Output of a DFT surrogate for real and hypothetical materials (not calculations).

When the Al$_{0.9375}$Ga$_{0.0625}$P–Al$_{0.3125}$Ga$_{0.6875}$As heterointerface on GaAs(110) is calculated with ML-HSE06 + SOC (remark: this method failed a lab check), the hole barrier from the first layer into the second is -0.72 eV.

When the InP–GaAs$_{0.0625}$Sb$_{0.9375}$ heterointerface on InP(001) is calculated with ML-HSE06 + SOC (remark: this method failed a lab check), the hole barrier from the first layer into the second is -1.21 eV.

We ran ML-HSE06 + SOC on the AlAs–In$_{0.125}$Ga$_{0.875}$As$_{0.8125}$P$_{0.1875}$ heterointerface on Al$_{0.5625}$Ga$_{0.4375}$As(001) (remark: this method failed a lab check) and found that its hole barrier from the first layer into the second is -0.54 eV.

We ran ML-HSE06 + SOC on the GaAs$_{0.875}$P$_{0.125}$–GaAs$_{0.5625}$P$_{0.4375}$ heterointerface on GaAs(001) (remark: this method failed a lab check) and found that its hole barrier from the first layer into the second is 0.09 eV.